| crystal | symmetry | method | estimated minimum direct energy gap [eV] |
|---|---|---|---|
| KIn(SH)4 | P4 | ML-HSE06 | 3.89 |
| tetragonal Ti₂SnO₆ | #136 | ML-r2SCAN | 2.16 |
| orthorhombic RaZnO₂ | #59 | ML-HSE06 | 3.29 |
| La3Al5HfO14 | P321 | ML-HSE06 | 6.37 |
| monoclinic Li₂Mn₃Br₈ | #12 | ML-HSEsol | 4.71 |
| monoclinic Sr₂Y₂O₅ | #12 | ML-r2SCAN | 4.09 |
| orthorhombic Ba₂OSe | #59 | ML-HSE06 | 2.90 |
| orthorhombic rubidium metaarsenite | #57 | ML-r2SCAN+rVV10 | 4.17 |